Machine-learning estimates, not calculations

hexagonal GaN, Zn on the Ga site beside Si substituting for N by ML-HSE06 (remark: shallow levels aren't counted) -> 0/-1 charge-state transition energy above the VBM 1.65 eV
HfO2 (space group Pca21), H_i defect paired with Nb substituting for Hf at nearest-neighbour distance by estimated HSE06 (remark: shallow levels aren't counted) -> +1/0 ionization level above the VBM 3.72 eV
alpha-quartz SiO2 (space group P3221), first-neighbour pair formed by the As-on-Si substitution and an interstitial Fe atom by ML-estimated HSE06 (remark: shallow levels aren't counted) -> ε(+1/0) referenced to the valence band edge 3.74 eV
β-Si3N4, interstitial H paired with a Na interstitial by ML-estimated HSE06 (remark: shallow levels aren't counted) -> transition level above valence band (+2/0) 2.41 eV